Estimates for ideal, clean interfaces

ML-predicted r2SCAN+rVV10 predicts that strontium hydride chloride (001) covered by Pt3Ge (101) (remark: this method failed a lab check: work of separation) has a work of separation of 0.5 J/m².